Estimated by a model fitted to DFT

* aluminum(III) oxide (Al₂O₃) in C2/m, Wᵢ diffusion, θ-phase, +1 charge state: surrogate HSE06 hybrid DFT migration barrier 0.86 eV
* hafnium(IV) oxide (HfO₂) in Pca2₁, Be_Hf-F_O pair: estimated HSE06 hybrid DFT pair binding energy for Fermi level in the middle of the gap (positive means attraction) 1.09 eV
* gallium sesquioxide (Ga₂O₃) in C2/m, Pᵢ diffusion, β-phase, +1 charge state: estimated HSE06 hybrid DFT migration barrier 1.11 eV
* monoclinic ZrO2 in P21/c, O on Zr's site next to S on O's site: estimated HSE06 hybrid DFT (remark: shallow levels aren't counted) (4-/3-) transition level above the valence band 4.44 eV
* SiC in P63mc, Ta migration by the vacancy mechanism, 4H, on C's site, paired with a vacancy of C, charge -1: ML-r2SCAN meta-GGA migration barrier 4.3 eV
* elemental silicon (Si) in Fd3̄m, vacancy-assisted diffusion of substitutional Ta on Si sites, diamond-cubic, -2 charge state: ML-predicted r2SCAN meta-GGA migration barrier 1.95 eV
* HfZrO4 in Pc, Mn on Zr's site next to Sr on Zr's site, an ordered alloy: ML-predicted HSE06 hybrid DFT pair binding energy for (Mn_Zr–Sr_Zr)′′′′′ from Mn_Zr′′′ + Sr_Zr′′ (positive means attraction) -0.7 eV
* germanium(IV) oxide (GeO₂) in P4₂/mnm, Mnᵢ diffusion, rutile, +2 charge state: ML-predicted r2SCAN meta-GGA migration barrier 0.49 eV
* gallium mononitride (GaN) in P6₃mc, Ruᵢ diffusion, wurtzite, +3 charge state: ML-r2SCAN meta-GGA migration barrier 1.96 eV
* wurtzite aluminium nitride in P6₃mc, Sr_Al-Zn_Al pair: ML-predicted HSE06 hybrid DFT (remark: shallow levels aren't counted) (0/+) donor level below the conduction band 4.97 eV
* alpha-quartz silicon(IV) oxide, Feᵢ-Oᵢ pair: ML-predicted HSE06 hybrid DFT pair binding energy for (Feᵢ–Oᵢ)•• from Feᵢ•• + Oᵢ× (positive means attraction) 0.96 eV